Machine-learning estimates, not calculations

With ML-HSE, we obtain for arsenic at the oxygen position complexed with magnesium at the germanium position in hexagonal GeO2 a binding energy (positive if they attract) (As_O(+1) + Mg_Ge(0) → As_O–Mg_Ge(+1)) of 4.58 eV. With surrogate HSE, we obtain for vanadium on a lattice site complexed with a monovacancy in Si a binding energy (positive if they attract) (vanadium_Si(+1) + v_Si(0) → vanadium_Si–v_Si(+1)) of 1.41 eV. With estimated HSE, we obtain for molybdenum at the hafnium position complexed with tantalum at the hafnium position in o-HfO2 [Pca21] a binding energy (positive if they attract) (Mo_Hf(0) + Ta_Hf(+1) → Mo_Hf–Ta_Hf(+1)) of 0.14 eV. Calculations on magnesium at the zirconium position complexed with silicon at the oxygen position in ordered Hf0.5Zr0.5O2 [Pc] (an ordered alloy) with estimated HSE yield a binding energy (positive if they attract) (Mg_Zr(-2) + Si_O(0) → Mg_Zr–Si_O(-2)) of 0.55 eV. Calculations on carbon at the aluminum position complexed with lutetium at the aluminum position in AlN with ML-predicted HSE yield a binding energy (positive if they attract) (C_Al(-3) + Lu_Al(0) + 2 e⁻ → C_Al–Lu_Al(-5)) of 1.14 eV. With ML-estimated HSE, we obtain for arsenic at the oxygen position complexed with potassium at the magnesium position in MgO a binding energy (positive if they attract) (As_O(-1) + K_Mg(-1) → As_O–K_Mg(-2)) of -0.3 eV. With surrogate HSE, we obtain for lithium at the silicon position complexed with zirconium at the silicon position in low quartz (SiO2) a binding energy (positive if they attract) (Li_Si(0) + Zr_Si(0) → Li_Si–Zr_Si(0)) of 1.69 eV. With surrogate HSE, we obtain for C on S's site next to Hf on Mo's site in 2H-MoS2 [P63/mmc] a binding energy (positive if they attract) (between neutral defects) of 0.6 eV. With surrogate HSE, we obtain for lanthanum at the cadmium position complexed with scandium at the cadmium position in CdTe a binding energy (positive if they attract) (Fermi level at the conduction band's bottom) of -0.19 eV. With ML-estimated HSE, we obtain for aluminum at the silicon position complexed with a manganese interstitial defect in zinc blende Si0.5Ge0.5 [F-43m] (an ordered alloy) a binding energy (positive if they attract) (Al_Si(-1) + Mn_i(+2) → Al_Si–Mn_i(+1)) of 0.88 eV. Calculations on strontium at the gallium position complexed with yttrium at the gallium position in monoclinic Ga2O3 with ML-HSE yield a binding energy (positive if they attract) (between neutral defects) of 0.1 eV. Calculations on barium at the calcium position complexed with zinc at the calcium position in CaF2 [Fm-3m] with ML-HSE yield a binding energy (positive if they attract) (Fermi level at mid-gap) of 0.37 eV.